N replacing Se in ordered Al2Se0.75S2.25 (space group I4_1/amd) was studied in ML-r2SCAN with HSE06 band edges (remark: further charges may be stable), where its transition level above valence band (+1/0) equals 0.2 eV.